Predictions of a model fitted to DFT for possibly hypothetical materials (not calculations):

Formula & Symmetry & Theory & Result \\
\hline
orthorhombic SrB2O4 (strontium metaborate) & Pnma & ML-r²SCAN & mean linear CTE at 300 K 10.4 10⁻⁶/K \\
tetragonal Hf2N (dihafnium nitride) & P4/nmm & ML-r²SCAN & mean linear CTE at 300 K 5.8 10⁻⁶/K \\
triclinic SnV2Ba3O10 & P-1 & ML-r2SCAN, quasi-harmonic to first order & direction-averaged linear expansion coefficient α_L(300 K) computed with the r2SCAN functional 11.0 10⁻⁶/K \\
Rh8Ni & I4/mmm & ML-r2SCAN, quasi-harmonic to first order & direction-averaged linear expansion coefficient α_L(300 K) computed with the r2SCAN functional 9.1 10⁻⁶/K \\
orthorhombic V3SrNSe4 & Pmmn & ML-r²SCAN & mean linear CTE at 300 K 11.9 10⁻⁶/K \\
monoclinic AlTaO4 (aluminium tantalate) & C2/m & ML-r2SCAN, quasi-harmonic to first order & direction-averaged linear expansion coefficient α_L(300 K) computed with the r2SCAN functional 2.9 10⁻⁶/K \\
orthorhombic Ag2Y2CaO5 & Pmmn & ML-r²SCAN & mean linear CTE at 300 K 6.0 10⁻⁶/K \\
cubic Pd4AgSe8 & F-43m & ML-r2SCAN+rVV10, quasi-harmonic to first order & direction-averaged linear expansion coefficient α_L(300 K) computed with the r2SCAN functional 8.8 10⁻⁶/K \\
rhombohedral PbSnO4 & R3m & ML-r²SCAN & mean linear CTE at 300 K 4.6 10⁻⁶/K \\
cubic Eu3VC4 & Pm-3m & ML-r²SCAN & mean linear CTE at 300 K 9.2 10⁻⁶/K \\
trigonal Fe3B (triiron boride) & P-3 & ML-r²SCAN & mean linear CTE at 300 K 9.8 10⁻⁶/K \\
tetragonal CoScN & P4/mmm & ML-r2SCAN, quasi-harmonic to first order & direction-averaged linear expansion coefficient α_L(300 K) computed with the r2SCAN functional 7.1 10⁻⁶/K \\